Estimated by a model fitted to DFT

anatase TiO2 (I41/amd), first-neighbour pair formed by one N atom in an interstitial position and interstitial Cu by surrogate HSE06 (remark: shallow levels aren't counted) => energy of the +1/0 transition above the valence band top 2.38 eV
rock-salt MgO, C_Mg substitution paired with interstitial carbon by estimated HSE06 => binding energy of the pair in charge state +4 1.89 eV
bulk 2H-MoS2, V_Mo vacancy beside substitutional Al on the Mo sublattice by estimated HSE06 => energy released by the reaction Al_Mo(-1) + v_Mo(0) → Al_Mo–v_Mo(-1) 1.16 eV
alpha-SnO (P4/nmm), interstitial C directly beside a single Be atom replacing Sn by ML-estimated HSE06 (remark: shallow levels aren't counted) => ε(+2/+1) − E_V 0.13 eV
cuprite Cu2O, complex of nitrogen substituting for oxygen and a Sn_Cu substitution by estimated HSE06 (remark: shallow levels aren't counted) => +1/0 ionization level above the VBM 0.16 eV
AlAs (F-43m), 0 state of Re(i), zinc-blende by ML-estimated r2SCAN => migration barrier 1.38 eV
HfZrO4 (Pc), single Sr atom replacing Hf immediately neighbouring one Mn atom in place of a host Zr atom, an ordered alloy by estimated HSE06 (remark: shallow levels aren't counted) => +1/0 level, VBM-referenced 0.96 eV
HfO2 (Pca21), Ti_Hf-W_Hf complex by estimated HSE06 => binding energy of the pair in charge state -5 -0.51 eV
Y2O3 (Ia-3), N in interstitial configuration in charge state -1, bixbyite by ML-estimated HSE06 => hopping barrier for long-range diffusion 1.6 eV
wurtzite GaN, extra, interstitial Cr atom beside Ge substituting for Ga by surrogate HSE06 (remark: shallow levels aren't counted) => transition level above valence band (+3/+2) 1.09 eV
bixbyite Sc2O3, Ge(i)^0 by ML-estimated r2SCAN => migration barrier 1.06 eV
α-quartz SiO2, single Re atom replacing Si adjacent to the Sn-on-Si substitution by estimated HSE06 => pair binding energy at total charge -1 0.8 eV
SiC (F-43m), vacancy-assisted N on Si sites (with V_Si) carrying total charge 0, 3C by surrogate HSE06 => migration energy 6.7 eV
sinoite (Si2N2O), complex of a single Si vacancy and the Sn-on-Si substitution at nearest-neighbour separation by ML-HSE06 => reaction energy gain for Sn_Si(0) + v_Si(-4) → Sn_Si–v_Si(-4) 0.93 eV
B4 ZnO, Sn_Zn substitutional defect and one Cu atom in an interstitial position on neighbouring sites by surrogate HSE06 => reaction energy gain for Sn_Zn(+2) + Cu_i(+2) → Sn_Zn–Cu_i(+4) -1.78 eV
β-Si3N4, Mn atom occupying a Si site next to an extra, interstitial H atom by surrogate HSE06 => binding energy of the complex formed via Mn_Si(-2) + H_i(-1) → Mn_Si–H_i(-3) -0.68 eV
wurtzite AlN, nearest-neighbour pair of the O_i defect and one K atom in an interstitial position by surrogate HSE06 (remark: shallow levels aren't counted) => transition level for +1/-1 relative to the VBM 2.58 eV
WSe2 (P63/mmc), interstitial B atoms in charge state -1, bulk 2H by ML-r2SCAN => energy barrier for diffusion (excluding formation) 1.25 eV
diamond (C), Sc substituting for C directly beside the Si-on-C substitution by estimated HSE06 (remark: shallow levels aren't counted) => thermodynamic +1/0 level above the valence band 2.56 eV
bixbyite In2O3 (Ia-3), Sn substituting for In paired with a Cr_i interstitial by surrogate HSE06 => binding energy evaluated at the host's own trapped hole's level -1.13 eV
silicon, Cu replacing a Si atom next to an extra, interstitial Ni atom by surrogate HSE06 => pair binding energy at total charge -1 0.95 eV
SiGe, ordered as zinc blende (the real alloy is random), vacant Ge site and the In_Si substitutional defect on neighbouring sites by ML-predicted HSE06 => binding energy for In_Si(-1) + v_Ge(0) + h⁺ → In_Si–v_Ge(0) 1.5 eV
CdTe, mobile interstitial Ca in the +2 charge state, zinc-blende by surrogate r2SCAN => hopping barrier for long-range diffusion 0.92 eV
zinc-blende ZnS, Ga on the Zn site paired with Ti on the Zn site by estimated HSE06 => complex binding energy with E_F at the valence band's top -0.74 eV
hexagonal BN, C on B's site next to W on B's site by estimated HSE06 => binding energy of the -1 complex 1.14 eV
WS2, interstitial Sb atoms with charge +1, bulk 2H by estimated r2SCAN => energy barrier for diffusion (excluding formation) 1.01 eV
zinc-blende InP (F-43m), Zr on In's site next to interstitial Co by surrogate HSE06 (remark: shallow levels aren't counted) => ε(+2/+1) − E_V 1.33 eV
α-Al2O3, substitutional Si on the Al site paired with one Nb atom in place of a host Al atom at nearest-neighbour distance by ML-estimated HSE06 => binding energy (positive if they attract) (between neutral defects) 1.48 eV
ZB GaAs, extra Li atom between lattice sites and Si at a site normally held by As side by side by ML-predicted HSE06 => binding energy (positive if they attract) (Fermi level at mid-gap) 0.37 eV
β-Ga2O3, Fe on Ga's site next to interstitial F by ML-estimated HSE06 => binding energy for Fe_Ga(-1) + F_i(-1) → Fe_Ga–F_i(-2) -0.13 eV
monoclinic ZrO2 (P21/c), In at a site normally held by Zr and the Li_i defect on neighbouring sites by ML-HSE06 => energy gain upon In_Zr(-1) + Li_i(+1) → In_Zr–Li_i(0) 0.47 eV
rock-salt TiC, O_C–V_C complex by ML-predicted r2SCAN => migration barrier 4.09 eV